Neither calculated nor measured, every value below is a machine-learned model's estimate of what the named method would find. Some random noise has been added.

If ML-DFT (r2SCAN) is used for Cu(111) on SrO-terminated cubic perovskite-structured SrTiO3(001) with O at an areal density of 11.9 nm^-2 between them (remark: not checked against measurements), the resulting separation energy per unit area (after relaxation, impurity kept on the side that minimizes the energy) is 0.24 J/m².
With the ML-DFT (r2SCAN) functional, the relaxed interfacial work of separation for Cu(111) on N-terminated TaN(10-12) (tungsten carbide type) with H at a coverage of 1/3 ML where the two meet (remark: not checked against measurements) works out to about 1.0 J/m².
This section concerns Ag(001) in contact with fluorite-structured CoSi2(111) across an interface containing B at 0.50 monolayer coverage (remark: not checked against measurements), whose work of separation in ML-DFT (r2SCAN) is 1.3 J/m².
If you need the relaxed work of separation (cost per unit area of detaching the film, with the impurity on the more favourable face) for Au(001) on antifluorite-structured Li2O(110) with 4.5e14 atoms/cm² of Cl trapped beneath the film (remark: not checked against measurements), ML-DFT (r2SCAN) gives 0.43 J/m².
Result for TiN(001) in contact with Mo-terminated CuAl2-structured Mo2B(001) across an interface containing 3.3 atoms/nm² of N (remark: not checked against measurements), ML-DFT (r2SCAN) level, interfacial work of separation (both surfaces relaxed, impurity retained by the one that binds it more strongly): 1.0 J/m².
The ML-DFT (r2SCAN) prediction for the relaxed interfacial work of separation of Na(110) deposited over B impurities at 2.7e14 cm⁻² on Ru-terminated caesium chloride-structured RuSi(111) (remark: not checked against measurements) is about 1.2 J/m².
Next is Pt(001)/In2O3(0001) (corundum type) with 1.1e15 C atoms per square centimetre between film and substrate (remark: not checked against measurements), where ML-DFT (r2SCAN) puts the interfacial work of separation (both surfaces relaxed, impurity retained by the one that binds it more strongly) at 1.3 J/m².
ML-DFT (r2SCAN) | CoAl(110)/TaN(11-20) (ε-TaN type) with B at 5.1 atoms per nm² between film and substrate (remark: not checked against measurements) | relaxed work of adhesion | about 2.1 J/m²
For the relaxed work of adhesion of Sb(0001) bonded to bixbyite-structured Sc2O3(110) with 5.9e14 Al atoms per square centimetre in between (remark: not checked against measurements), ML-DFT (r2SCAN) yields 0.6 J/m².
Applied to Bi(0001) on monoclinic tungsten trioxide-structured WO3(001) with Cr at a dose of 2.8e14 cm^-2 trapped beneath the film (remark: this method failed a lab check: a work of adhesion's change between two substrates), ML-r²SCAN+rVV10 gives the work of separation after relaxation as 0.50 J/m².
The ML-r²SCAN+rVV10 relaxed film-substrate work of separation for the Cu(111)/molybdite-structured MoO3(100) junction incorporating a sheet density of 1.0e15 Cl atoms per cm² (remark: this method failed a lab check: a work of adhesion's change between two substrates) is about 0.6 J/m².
This section concerns the Pd(111)/tugarinovite-structured MoO2(-101) junction incorporating 0.38 ML of F (remark: not checked against measurements), whose interfacial work of separation in ML-DFT (r2SCAN) is 0.63 J/m².
